Estimated by a model fitted to DFT

With ML-estimated r2SCAN+rVV10, we obtain for P63/mmc Zn(0001) on P42/ncm AuBr(001) (remark: this method failed a lab check: work of separation) an interfacial work of separation of 0.3 J/m2.
Calculations on a kagome CoSn(101̄0)/rhombohedral MgTiO₃(011̄2) junction with ML-estimated r2SCAN+rVV10 (remark: this method failed a lab check: work of separation) yield an interfacial work of separation of 1.4 J/m2.
Calculations on a cubic ZnGa₂O₄(100)/cubic AlAs(100) junction with ML-estimated r2SCAN+rVV10 yield an interfacial work of separation of 3.1 J/m2.
Calculations on a tetragonal Ba₃TiS₅(001)/cubic GaSb(100) junction with ML-estimated r2SCAN+rVV10 yield an interfacial work of separation of 0.9 J/m2.
With ML-estimated r2SCAN+rVV10, we obtain for a rock-salt NdTe(100)/tetragonal PdHg(101) junction an interfacial work of separation of 1.5 J/m2.
Calculations on a 413 MAX phase AlTi₄N₃(0001)/tetragonal MgH₂(101) junction with ML-estimated r2SCAN+rVV10 (remark: this method failed a lab check: work of separation) yield an interfacial work of separation of 2.6 J/m2.
With ML-estimated r2SCAN+rVV10, we obtain for a monoclinic Pt₃Si(111̄)/hexagonal YB₂(101̄1) junction an interfacial work of separation of 3.5 J/m2.
With ML-estimated r2SCAN+rVV10, we obtain for a cubic ScSb(100)/cubic YPd₃(110) junction an interfacial work of separation of 2.6 J/m2.
Calculations on Pnma Sr3SiO(010) on Fd-3m Lu2Ti2O7(100) with ML-estimated r2SCAN+rVV10 yield an interfacial work of separation of 2.2 J/m2.
With ML-estimated r2SCAN+rVV10, we obtain for Os(0001) deposited on lithium niobate-structured LiTaO₃(101̄0) (remark: this method failed a lab check: a work of adhesion's change between two substrates) an interfacial work of separation of 1.4 J/m2.
Calculations on an AlB2-type ThNi₂(0001)/α-Pt₂Si(101) junction with ML-estimated r2SCAN+rVV10 yield an interfacial work of separation of 4.4 J/m2.
With ML-estimated r2SCAN+rVV10, we obtain for Im-3m V(100) on P21/c NdPO4(001) (remark: this method failed a lab check: work of separation) an interfacial work of separation of 2 J/m2.
With ML-estimated r2SCAN+rVV10, we obtain for a cubic VH₂(110)/D022 NbGa₃(101) junction an interfacial work of separation of 2.5 J/m2.
With ML-estimated r2SCAN+rVV10, we obtain for a hexagonal NbAu₂(101̄1)/orthorhombic Pd₃Te₂(010) junction an interfacial work of separation of 2.5 J/m2.
Calculations on a cubic LaSe(100)/rhombohedral MgTiO₃(0001) junction with ML-estimated r2SCAN+rVV10 (remark: this method failed a lab check: work of separation) yield an interfacial work of separation of 1.5 J/m2.
Calculations on Fm-3m AgCl(100) on I41/a BaWO4(001) with ML-estimated r2SCAN+rVV10 yield an interfacial work of separation of 0.7 J/m2.
Calculations on a WC-type MoP(101̄0)/orthorhombic LaInO₃(100) junction with ML-estimated r2SCAN+rVV10 (remark: this method failed a lab check: work of separation) yield an interfacial work of separation of 1.4 J/m2.
With ML-estimated r2SCAN+rVV10, we obtain for P63/mmc Re(0001) on Fm-3m La(100) an interfacial work of separation of 3.1 J/m2.
Calculations on a cubic Ge(110)/rocksaline MgMoN₂(101̄2) junction with ML-estimated r2SCAN+rVV10 yield an interfacial work of separation of 1.7 J/m2.
Calculations on a fcc Ag(111)/orthorhombic SiSe₂(110) junction with ML-estimated r2SCAN+rVV10 (remark: this method failed a lab check: work of separation) yield an interfacial work of separation of 0.4 J/m2.
Calculations on a perovskite LaLuO₃(100)/tetragonal BaWO₄(001) junction with ML-estimated r2SCAN+rVV10 yield an interfacial work of separation of 1 J/m2.
With ML-estimated r2SCAN+rVV10, we obtain for Sc(0001) on SrMoO4(001) (scheelite structure) (remark: this method failed a lab check: a work of adhesion's change between two substrates) an interfacial work of separation of 2.7 J/m2.
Calculations on P6/mmm HfB2(0001) on R3m InSe(0001) with ML-estimated r2SCAN+rVV10 (remark: this method failed a lab check: work of separation) yield an interfacial work of separation of 2.2 J/m2.
Calculations on a cubic Cu₃Au(100)/monoclinic TaSb₂(101̄) junction with ML-estimated r2SCAN+rVV10 yield an interfacial work of separation of 2 J/m2.